formula; symmetry; system; method; remark; result
La; Im-3m; dilute Hf solute; ML-r2SCAN meta-GGA; -; heat of solution from its element 0.9 eV
β-Al₁.₂₅Ga₀.₇₅O₃/β-Al₁.₂₅In₀.₂₅Ga₀.₅O₃ heterostructure grown on β-Al₁.₅In₀.₅O₃(2̄01); -; -; an ML model of a dielectric-dependent hybrid + spin-orbit coupling; this method failed a lab check; electron barrier from the first layer into the second -0.2 eV
orthorhombic La₆InGaRu₂; No. 62; -; ML-r2SCAN meta-GGA; -; phonon-limited resistivity at 300 K 267 μΩ cm
monoclinic SrMgAgZn₂; No. 12; -; ML-r²SCAN, quasi-harmonic to first order; -; mean linear thermal expansion at 300 K by r2SCAN 20 10⁻⁶/K
amorphous Fe₈₀Ba₁₄Te₆; -; -; ML-r2SCAN meta-GGA; a learned potential made the glass; density 6.4 g/cm³
Ba3Se2F4; P2/c; -; ML-HSE06 hybrid DFT; -; predicted band gap 2.7 eV
Pb2Zn2Se7; Fd-3m; (111) surface; ML-RPBE; -; adsorption energy of H by RPBE -0.3 eV
Ni7AgSb2; I4/mmm; -; ML-r2SCAN meta-GGA; -; formation energy 0.1 eV/atom